orthorhombic HfZn in Cmcm, #63; ML-r2SCAN; mean linear thermal expansion at 300 K 10 ppm/K
cubic NbRuSb in F-43m, #216, Ge_Sb; ML-HSE06 (remark: further charges may be stable); transition level above valence band (0/-1) 0.0 eV